Estimated by a model fitted to DFT

zinc-blende GaAs, Li_i-Ni_i pair
functional: ML-predicted HSE06
binding energy (attraction positive) for Li_i(+1) + Ni_i(0) → Li_i–Ni_i(+1): 0.14 eV

bulk hexagonal BN, substitutional Be on the B site and F occupying one N site side by side
functional: ML-predicted HSE06
complex binding energy for total charge 0: 2.51 eV

quartz-type GeO2, complex of Hf at a Ge site and a Co atom at an interstitial site
functional: ML-HSE06
pair binding energy (Hf_Ge(0) + Co_i(-1) → Hf_Ge–Co_i(-1)): 0.6 eV

baddeleyite-type HfO2, carbon in place of one oxygen atom paired with an extra, interstitial sodium atom
functional: surrogate HSE06
pair binding energy at total charge +5: -0.5 eV